# Machine-learning estimates for known or invented materials (not first-principles results)

Q: What does ML-r²SCAN give for Hf5Si3 on InGaAs2(001)?
A: The interface energy is 0.15 J/m².

Task: estimate the ML-HSE06 + spin-orbit coupling result for Hg0.25Cd0.75Se/GaAs0.1875Sb0.8125 on Zn0.625Cd0.375Se(001) (remark: this method failed a lab check).
Answer: hole barrier from the first layer into the second -1.16 eV

Task: estimate the ML-r²SCAN+rVV10 result for ordered Rb0.5Na1.5Te (C2/m, No. 12).
Answer: electron effective mass 0.253 electron masses

Q: What does ML-DD-RSH-CAM give for H_i in tricalcium tungstate (R-3, No. 148) (remark: further charges may be stable)?
A: The transition level above valence band (0/-1) is 5.66 eV.

Q: What does ML-r²SCAN give for a neutral Ni vacancy in Ni2Pd3O8 (C2/m) (Ni-rich)?
A: The formation energy is 4.14 eV.

Task: estimate the ML-HSE06 result for Li2RuS3 (R-3c).
Answer: formation energy -0.90 eV per atom

Task: estimate the ML-r²SCAN+rVV10 with HSE06 band edges result for the cubic YSe(100)/rhombohedral Sb2Te2Se(0001) interface (remark: this method failed a lab check).
Answer: electron barrier -0.50 eV

Task: estimate the ML-r²SCAN result for La2HfGaPd3Au (Cmme, No. 67).
Answer: formation energy -0.82 eV per atom

Task: estimate the ML-r²SCAN result for a neutral Sn vacancy in La3AlSn3 (C2/m) (Sn-rich).
Answer: formation energy 1.79 eV

Q: What does ML-r²SCAN give for V_Au^0 in L21 GdAu2In (Au-rich growth conditions)?
A: The formation energy is 0.89 eV.

Q: What does ML-r²SCAN give for PdCu2Bi (P1, No. 1)?
A: The bulk modulus is 96 GPa.

Task: estimate the ML-HSE06 result for the (001) surface of Sr9Sn3Te4Se8 (Fmmm, No. 69) (from the bulk band edges).
Answer: ionization energy 4.46 eV

Q: What does ML-r²SCAN give for V_Si^0 in La2Sc2TiSi4O16 (C2/c, No. 15) (Si-rich growth conditions)?
A: The formation energy is 12.73 eV.

Task: estimate the ML-RPBE result for the (001) surface of Rh2As (P4/nmm, No. 129).
Answer: adsorption energy of O by RPBE 1.02 eV

Q: What does ML-r²SCAN+U give for CaMg14CdO16 (P4/mmm, No. 123)?
A: The electron effective mass is 0.37 electron masses.

Task: estimate the ML-r²SCAN+rVV10 result for ordered MoSe1.5S0.5 (R3m, No. 160) (temperature: 300).
Answer: mean lattice thermal conductivity with one isotope of each element at 300 K by the Boltzmann equation in r2SCAN 44 W/(m K)

Task: estimate the ML-r²SCAN result for VPd2 on InP(110).
Answer: interface energy 0.00 J/m²

Q: What does ML-r²SCAN give for boron selenide (R32, No. 155) (remark: without LO-TO splitting)?
A: The highest zone-center phonon is 886 cm⁻¹.

Task: estimate the ML-r²SCAN+U and HSE06 result for PuSbO5 (C2/c, No. 15).
Answer: static dielectric constant 14.2

Task: estimate the ML-r²SCAN result for W2FePd (P4/nmm, No. 129).
Answer: predicted band gap 0.00 eV

Task: estimate the ML-r²SCAN, quasi-harmonic to first order result for MgInGa6 (C2/m, No. 12).
Answer: mean linear thermal expansion at 300 K by r2SCAN 21.8 10⁻⁶/K

Q: What does ML-r²SCAN+rVV10 on a learned potential's paths give for potassium vacancy hopping in K2RuONI5 (Pnma, No. 62) (ion charge: 1, path: the easiest)?
A: The migration barrier is 0.59 eV.

Q: What does ML-r²SCAN+rVV10 give for amorphous SiCN (atomic ratio Si:C:N = 28:63:9, mass density 2.343 g cm⁻³) (remark: a learned potential made the glass)?
A: The formation energy is 0.33 eV/atom.

Task: estimate the ML-r²SCAN+rVV10 result for the (310) surface of MgS (C2/m).
Answer: ionization energy 5.97 eV